{"formula": "interface of β-Ga2O3 with β-(AlxGa1−x)2O3 (x = 0.625) grown on β-In0.25Ga1.75O3(−201)", "xc": "an ML model of a dielectric-dependent hybrid + spin-orbit coupling", "remark": "this method failed a lab check", "E_v(first layer) - E_v(second layer) [eV]": 0.25}
{"formula": "LaScO3/LaSc0.25In0.75O3 on Ba0.5Pb0.5TiO3(001)", "xc": "an ML model of a dielectric-dependent hybrid + spin-orbit coupling", "remark": "this method failed a lab check", "E_v(first layer) - E_v(second layer) [eV]": -0.12}
{"formula": "interface of BaTiO3 with PbHfO3 grown on Ba0.5Ca0.5TiO3(001)", "xc": "an ML model of a dielectric-dependent hybrid + spin-orbit coupling", "remark": "this method failed a lab check", "E_v(first layer) - E_v(second layer) [eV]": -0.53}
{"formula": "interface of LaAlO3 with AgTaO3 grown on SrTiO3(001)", "xc": "an ML model of a dielectric-dependent hybrid + spin-orbit coupling", "remark": "this method failed a lab check", "E_v(first layer) - E_v(second layer) [eV]": -0.60}
{"formula": "interface of Na0.5Ag0.5Ta0.5Nb0.5O3 with AgNbO3 grown on LSAT(001)", "xc": "an ML model of a dielectric-dependent hybrid + spin-orbit coupling", "remark": "this method failed a lab check", "E_v(first layer) - E_v(second layer) [eV]": -0.28}
{"formula": "β-Al0.75Ga1.25O3/β-Al1.25Ga0.75O3 on β-Al1.25In0.25Ga0.5O3(001)", "xc": "an ML model of a dielectric-dependent hybrid + spin-orbit coupling", "remark": "this method failed a lab check", "E_v(first layer) - E_v(second layer) [eV]": 0.14}
{"formula": "LaLuO3/PbSnO3 on LaInO3(001)", "xc": "an ML model of a dielectric-dependent hybrid + spin-orbit coupling", "remark": "this method failed a lab check", "E_v(first layer) - E_v(second layer) [eV]": -0.13}
{"formula": "interface of β-AlScO3 with β-AlxIn1−xGaO3 (x = 0.75) grown on β-AlGaO3(001)", "xc": "an ML model of a dielectric-dependent hybrid + spin-orbit coupling", "remark": "this method failed a lab check", "E_v(first layer) - E_v(second layer) [eV]": -0.11}
{"formula": "β-Al0.75In0.25GaO3/β-Al1.5In0.25Ga0.25O3 on β-Al0.5In0.5GaO3(010)", "xc": "an ML model of a dielectric-dependent hybrid + spin-orbit coupling", "remark": "this method failed a lab check", "E_v(first layer) - E_v(second layer) [eV]": 0.23}
{"formula": "interface of β-Al1.5In0.25Ga0.25O3 with β-Al1.25In0.5Ga0.25O3 grown on β-AlGaO3(010)", "xc": "an ML model of a dielectric-dependent hybrid + spin-orbit coupling", "remark": "this method failed a lab check", "E_v(first layer) - E_v(second layer) [eV]": -0.09}
{"formula": "interface of BaxSr1−xHfO3 (x = 0.5) with BaxPb1−xSnO3 (x = 0.5) grown on PrScO3(001)", "xc": "an ML model of a dielectric-dependent hybrid + spin-orbit coupling", "remark": "this method failed a lab check", "E_v(first layer) - E_v(second layer) [eV]": -0.44}
{"formula": "interface of LaGaxSc1−xO3 (x = 0.75) with SrSnO3 grown on BaSn0.5Ti0.5O3(001)", "xc": "an ML model of a dielectric-dependent hybrid + spin-orbit coupling", "remark": "this method failed a lab check", "E_v(first layer) - E_v(second layer) [eV]": 0.69}
{"formula": "interface of La0.5Y0.5Ga0.5Lu0.5O3 with BiAlxSc1−xO3 (x = 0.75) grown on BiAl0.75Sc0.25O3(001)", "xc": "an ML model of a dielectric-dependent hybrid + spin-orbit coupling", "remark": "this method failed a lab check", "E_v(first layer) - E_v(second layer) [eV]": -0.58}
{"formula": "interface of β-(InxGa1−x)2O3 (x = 0.25) with β-Al1.25In0.5Ga0.25O3 grown on β-Al0.5Ga1.5O3(010)", "xc": "an ML model of a dielectric-dependent hybrid + spin-orbit coupling", "remark": "this method failed a lab check", "E_v(first layer) - E_v(second layer) [eV]": 0.19}
{"formula": "interface of SrxCa1−xHfO3 (x = 0.5) with AgNbO3 grown on AgSbO3(001)", "xc": "an ML model of a dielectric-dependent hybrid + spin-orbit coupling", "remark": "this method failed a lab check", "E_v(first layer) - E_v(second layer) [eV]": -1.22}
{"formula": "LaScO3/K0.5Ag0.5TaO3 on BaSnO3(001)", "xc": "an ML model of a dielectric-dependent hybrid + spin-orbit coupling", "remark": "this method failed a lab check", "E_v(first layer) - E_v(second layer) [eV]": -0.28}
{"formula": "interface of BaxSr1−xZrO3 (x = 0.5) with NaSbO3 grown on Ba0.5Pb0.5TiO3(001)", "xc": "an ML model of a dielectric-dependent hybrid + spin-orbit coupling", "remark": "this method failed a lab check", "E_v(first layer) - E_v(second layer) [eV]": 0.27}
{"formula": "interface of β-(AlxGa1−x)2O3 (x = 0.375) with β-(InxGa1−x)2O3 (x = 0.125) grown on β-Al0.5Ga1.5O3(001)", "xc": "an ML model of a dielectric-dependent hybrid + spin-orbit coupling", "remark": "this method failed a lab check", "E_v(first layer) - E_v(second layer) [eV]": -0.10}
{"formula": "interface of β-Al0.25In0.25Ga1.5O3 with β-(InxGa1−x)2O3 (x = 0.125) grown on β-Al0.75Ga1.25O3(001)", "xc": "an ML model of a dielectric-dependent hybrid + spin-orbit coupling", "remark": "this method failed a lab check", "E_v(first layer) - E_v(second layer) [eV]": 0.00}
{"formula": "interface of β-(AlxIn1−x)2O3 (x = 0.75) with β-(AlxGa1−x)2O3 (x = 0.625) grown on β-In0.25Ga1.75O3(001)", "xc": "an ML model of a dielectric-dependent hybrid + spin-orbit coupling", "remark": "this method failed a lab check", "E_v(first layer) - E_v(second layer) [eV]": -0.11}
{"formula": "interface of β-AlGaO3 with β-Al0.25In0.25Ga1.5O3 grown on β-In0.25Ga1.75O3(−201)", "xc": "an ML model of a dielectric-dependent hybrid + spin-orbit coupling", "remark": "this method failed a lab check", "E_v(first layer) - E_v(second layer) [eV]": -0.21}
{"formula": "interface of β-(AlxGa1−x)2O3 (x = 0.625) with β-Al1.25In0.25Ga0.5O3 grown on β-Ga2O3(−201)", "xc": "an ML model of a dielectric-dependent hybrid + spin-orbit coupling", "remark": "this method failed a lab check", "E_v(first layer) - E_v(second layer) [eV]": -0.17}
{"formula": "interface of β-(AlxGa1−x)2O3 (x = 0.75) with β-Ga2O3 grown on β-Al1.25In0.25Ga0.5O3(001)", "xc": "an ML model of a dielectric-dependent hybrid + spin-orbit coupling", "remark": "this method failed a lab check", "E_v(first layer) - E_v(second layer) [eV]": -0.27}
{"formula": "interface of PbHfO3 with NaNbO3 grown on SrTiO3(001)", "xc": "an ML model of a dielectric-dependent hybrid + spin-orbit coupling", "remark": "this method failed a lab check", "E_v(first layer) - E_v(second layer) [eV]": 1.00}
{"formula": "interface of KTaxNb1−xO3 (x = 0.25) with LaGaO3 grown on SrTiO3(001)", "xc": "an ML model of a dielectric-dependent hybrid + spin-orbit coupling", "remark": "this method failed a lab check", "E_v(first layer) - E_v(second layer) [eV]": 0.04}
{"formula": "SrSn0.5Ti0.5O3/PbTiO3 on Sr0.5Pb0.5TiO3(001)", "xc": "an ML model of a dielectric-dependent hybrid + spin-orbit coupling", "remark": "this method failed a lab check", "E_v(first layer) - E_v(second layer) [eV]": -1.50}
{"formula": "interface of KxNa1−xTaO3 (x = 0.5) with BiScO3 grown on KNbO3(001)", "xc": "an ML model of a dielectric-dependent hybrid + spin-orbit coupling", "remark": "this method failed a lab check", "E_v(first layer) - E_v(second layer) [eV]": -0.88}
{"formula": "interface of β-Ga2O3 with β-(AlxGa1−x)2O3 (x = 0.625) grown on β-Al0.5In0.25Ga1.25O3(−201)", "xc": "an ML model of a dielectric-dependent hybrid + spin-orbit coupling", "remark": "this method failed a lab check", "E_v(first layer) - E_v(second layer) [eV]": 0.26}
{"formula": "interface of β-AlGaO3 with β-AlInxGa1−xO3 (x = 0.5) grown on β-Al1.25Ga0.75O3(−201)", "xc": "an ML model of a dielectric-dependent hybrid + spin-orbit coupling", "remark": "this method failed a lab check", "E_v(first layer) - E_v(second layer) [eV]": -0.53}
{"formula": "interface of LaAlO3 with CaGeO3 grown on AgNbO3(001)", "xc": "an ML model of a dielectric-dependent hybrid + spin-orbit coupling", "remark": "this method failed a lab check", "E_v(first layer) - E_v(second layer) [eV]": 0.27}
{"formula": "interface of SrxPb1−xZrO3 (x = 0.5) with KNbO3 grown on Sr0.5Pb0.5ZrO3(001)", "xc": "an ML model of a dielectric-dependent hybrid + spin-orbit coupling", "remark": "this method failed a lab check", "E_v(first layer) - E_v(second layer) [eV]": 0.49}
{"formula": "interface of CaTiO3 with Ba0.5Sr0.5Zr0.75Sn0.25O3 grown on SrZr0.25Ti0.75O3(001)", "xc": "an ML model of a dielectric-dependent hybrid + spin-orbit coupling", "remark": "this method failed a lab check", "E_v(first layer) - E_v(second layer) [eV]": 0.64}